Estimated by a model fitted to DFT

Formula & Symmetry & Case & Theory & Remark & Result \\
\hline
zinc-blende InP & F-43m & Y on In's site next to a vacancy of In & ML-predicted HSE06 & shallow levels aren't counted & transition level ε(0/-1) measured from the VBM 0.61 eV \\
IGZO & P2/m & manganese-tungsten pair ($\mathrm{Mn_{Zn}}$–$\mathrm{W_{In}}$), alloy in an ordered configuration & surrogate HSE06 & shallow levels aren't counted & transition level ε(+3/+2) measured from the VBM 1.91 eV \\
diamond-cubic germanium & Fd$\bar{3}$m & gold-fluorine pair ($\mathrm{Au_{Ge}}$–$\mathrm{F_{i}}$) & ML-estimated HSE06 & - & binding energy E$_b$ for $\mathrm{Au_{Ge}}^{0}$ + $\mathrm{F_{i}}^{+1}$ ⇌ ($\mathrm{Au_{Ge}}$-$\mathrm{F_{i}}$)$^{+1}$ (energy cost of separating the pair) 0.49 eV \\
anatase (titanium dioxide) & - & nitrogen-potassium pair ($\mathrm{N_{O}}$–$\mathrm{K_{i}}$) & surrogate HSE06 & - & binding energy E$_b$ for neutral pair from neutral constituents (energy cost of separating the pair) 2.02 eV \\
ordered Hf$_{0.5}$Zr$_{0.5}$O$_2$ & Pc & nitrogen-rhenium pair ($\mathrm{N_{O}}$–$\mathrm{Re_{Hf}}$), alloy in an ordered configuration & estimated HSE06 & - & binding energy E$_b$ for $\mathrm{N_{O}}^{+3}$ + $\mathrm{Re_{Hf}}^{+3}$ ⇌ ($\mathrm{N_{O}}$-$\mathrm{Re_{Hf}}$)$^{+6}$ (energy cost of separating the pair) -0.77 eV \\
rhombohedral lanthanum aluminate & R$\bar{3}$c & scandium-nitrogen pair ($\mathrm{Sc_{Al}}$–$\mathrm{N_{i}}$) & ML-predicted HSE06 & - & binding energy E$_b$ for $\mathrm{Sc_{Al}}^{0}$ + $\mathrm{N_{i}}^{-1}$ ⇌ ($\mathrm{Sc_{Al}}$-$\mathrm{N_{i}}$)$^{-1}$ (energy cost of separating the pair) 0.32 eV \\
BAs & F-43m & Si migration by the interstitial mechanism, zinc-blende, charge +4 & surrogate r2SCAN & - & migration barrier 2.53 eV \\
theta-alumina & - & lutetium-tungsten pair ($\mathrm{Lu_{Al}}$–$\mathrm{W_{Al}}$) & ML-HSE06 & - & binding energy E$_b$ for $\mathrm{Lu_{Al}}^{0}$ + $\mathrm{W_{Al}}^{+2}$ ⇌ ($\mathrm{Lu_{Al}}$-$\mathrm{W_{Al}}$)$^{+2}$ (energy cost of separating the pair) 0.06 eV \\